Estimates only: a machine-learned model predicted what each named method would give, and no value below is a calculation or measurement. Some random noise has been added.

Going by estimated r2SCAN, the solute segregation energy (energy with the dopant at its preferred interface site less that with it in the semiconductor) for the N interstitial placed at the Gd3Si5-on-Si(110) interface (remark: an idealized interface) should be -3.33 eV.
Checked the estimated r2SCAN segregation energy per dopant atom for H at an interstitial site at the interface that Ge(001) forms with Ta5Si3 (remark: an idealized interface) and got -1.3 eV.
The estimated HSE06 value of the defect-defect binding energy for a defect pair in monolayer MoSe2 with an empty Se lattice site next to one Sb atom in place of a host Mo atom (remark: all defects neutral) is 2.6 eV.
For an extra F atom between lattice sites sitting between the Pd (fcc) film and the Si(111) surface (remark: an idealized interface), we find the estimated r2SCAN interfacial segregation energy to be -1.3 eV.
Modelling Au(111) on SnO2(110) (rutile structure) with C at 9.3 atoms per nm² where the two meet (remark: this method failed a lab check: a work of adhesion's change between two substrates) with estimated r2SCAN+rVV10, one finds that the work of separation after relaxation is 0.37 J/m2.
As for the 1NN complex of the W interstitial with an interstitial Ni atom in anatase TiO2, the pair binding strength (energy by which the neutral pair lies below its separate neutral constituents) with estimated HSE06 comes out at -0.05 eV.
Density functional theory with estimated HSE06 puts the stepwise interstitial binding energy for silicon containing Zr at an interstitial site attached to a vacancy whose nearest neighbours include four S (remark: all defects neutral) at 1.8 eV.
We consider a single W interstitial adjacent to one Ti atom in an interstitial position in β-Ga2O3 (remark: all defects neutral), for which the estimated HSE06 binding energy is -0.35 eV.
Estimated HSE06 | a pair of adjacent defects in monolayer WSe2 comprising substitutional Pd on the W site and substitutional As on the Se site | pair binding strength (energy by which the neutral pair lies below its separate neutral constituents) | 1.1 eV
The estimated HSE06 prediction for the pairing energy (isolated neutral defects minus neutral pair, positive if bound) of a single vanadium atom replacing Ge paired with substitutional B on the Ge site at nearest-neighbour distance in Ge (Fd-3m) is 0.99 eV.
Estimated binding energy (energy released when two neutral defects form a neutral pair) for the Na_i defect and one Mn atom in an interstitial position side by side in zinc-blende GaSb (estimated HSE06): 0.68 eV.
Q: What is the estimated r2SCAN relaxed work of separation for a layer of Sr(111) on a substrate of N-ended Ta2N(-12-11) (ε-Fe2N structure) with C at a dose of 2.9e14 cm^-2 sandwiched between them (remark: not checked against measurements)? A: about 1.4 J/m².
What does estimated r2SCAN give for the work of separation after relaxation of an interface holding P at a coverage of 0.50 ML between Cr(110) and SiO2(101) (α-cristobalite structure) (remark: not checked against measurements)? 0.2 J/m².
Our estimated r2SCAN estimate of the work of separation after relaxation for the V(110)-on-YOF(0001) (rhombohedral oxyfluoride structure) interface carrying Si at 2.0 atoms per nm² (remark: not checked against measurements) is about 0.9 J/m2.
The interstitial binding energy (relative to the existing neutral cluster and a distant neutral interstitial, positive if bound) obtained with estimated HSE06 for the O_i defect attached to the In4V cluster in Ge is 2.5 eV.
